Estimates for ideal, clean interfaces

- Sr3As4(110) on top of SrSnO3(010): ML-predicted r2SCAN+rVV10 interface separation energy 1.53 J m-2
- Pd3B(010) on top of Ta2C(0001): ML-predicted r2SCAN+rVV10 interface separation energy 4.19 J m-2